Machine-learning estimates, not calculations

{"compound": "CaF2", "system": "Be_int with charge 0, fluorite-type", "method": "ML-estimated HSE06", "hopping barrier for long-range diffusion [eV]": 0.91}
{"compound": "TiO2", "space_group": "I41/amd", "system": "Ta on interstitial sites [+5], anatase", "method": "ML-r2SCAN", "migration energy [eV]": 2.31}
{"compound": "HfO2", "space_group": "P21/c", "system": "interstitial Fe with charge +2, monoclinic", "method": "ML-HSE06", "migration barrier [eV]": 3.5}
{"compound": "GaP", "space_group": "F-43m", "system": "manganese migration by the interstitial mechanism, zinc-blende, charge +3", "method": "estimated HSE06", "long-range migration barrier [eV]": 1.22}
{"compound": "hafnon, HfSiO4", "system": "C interstitial in charge state 0", "method": "surrogate r2SCAN", "migration barrier [eV]": 1.52}
{"compound": "rock-salt TaC", "system": "mobile interstitial F", "method": "estimated r2SCAN", "migration energy [eV]": 2.82}
{"compound": "zinc-blende CdTe", "system": "Zr_i [+4]", "method": "ML-estimated r2SCAN", "rate-limiting migration barrier [eV]": 1.52}
{"compound": "ZnSe", "space_group": "F-43m", "system": "Re migration by the interstitial mechanism, zinc-blende, charge +1", "method": "ML-estimated r2SCAN", "energy barrier for diffusion (excluding formation) [eV]": 0.8}
{"compound": "Si", "system": "Sb(i)(0), diamond-cubic", "method": "ML-predicted r2SCAN", "hopping barrier for long-range diffusion [eV]": 0.83}
{"compound": "ZnTe", "space_group": "F-43m", "system": "antimony migration by the interstitial mechanism, zinc-blende, charge +1", "method": "ML-predicted HSE06", "activation energy for migration [eV]": 0.69}
{"compound": "SiC", "system": "Sc(i) in the +3 charge state, 4H", "method": "ML-estimated HSE06", "kinetic barrier to long-range diffusion [eV]": 2.33}
{"compound": "Sc2O3", "space_group": "Ia-3", "system": "Ge interstitial, q = 0, bixbyite", "method": "ML-estimated r2SCAN", "migration enthalpy [eV]": 1.06}
{"compound": "ZnS", "space_group": "F-43m", "system": "Si migration by the interstitial mechanism, zinc-blende, charge 0", "method": "ML-r2SCAN", "migration energy [eV]": 0.82}
{"compound": "C", "system": "Fe_i with charge 0, diamond-cubic", "method": "ML-r2SCAN", "long-range migration barrier [eV]": 1.97}
{"compound": "bixbyite Y2O3", "system": "B in interstitial configuration, q = +3", "method": "ML-predicted HSE06", "migration energy [eV]": 2.07}
{"compound": "WS2", "space_group": "P63/mmc", "system": "Si interstitial carrying total charge 0, bulk 2H", "method": "estimated r2SCAN", "migration enthalpy [eV]": 0.95}
{"compound": "ZnO", "space_group": "P63mc", "system": "+2 state of Mo on interstitial sites, wurtzite", "method": "ML-predicted HSE06", "energy barrier for diffusion (excluding formation) [eV]": 1.05}
{"compound": "SnO", "space_group": "P4/nmm", "system": "N migration by the interstitial mechanism, tetragonal, charge -3", "method": "surrogate r2SCAN", "activation energy for migration [eV]": 1.22}
{"compound": "Nb", "space_group": "Im-3m", "system": "Ba_Nb–V_Nb complex, bcc", "method": "ML-r2SCAN", "rate-limiting migration barrier [eV]": 1.48}
{"compound": "La2O3", "space_group": "P-3m1", "system": "Re_La + V_La complex [+1], hexagonal", "method": "ML-predicted HSE06", "long-range migration barrier [eV]": 2.55}
{"compound": "InGaAs2", "system": "interstitial Ti atoms in the +4 charge state, ordered zinc-blende", "method": "ML-estimated HSE06", "hopping barrier for long-range diffusion [eV]": 1.6}
{"compound": "Al2O3", "space_group": "R-3c", "system": "tellurium migration by the interstitial mechanism, corundum, charge +6", "method": "ML-estimated r2SCAN", "hopping barrier for long-range diffusion [eV]": 4.87}
{"compound": "Cu2O", "space_group": "Pn-3m", "system": "La in interstitial configuration carrying total charge +3, cuprite", "method": "surrogate HSE06", "migration energy [eV]": 1.11}
{"compound": "BeO", "space_group": "P63mc", "system": "migration of interstitial nitrogen, wurtzite, charge 0", "method": "estimated r2SCAN", "migration barrier [eV]": 1.73}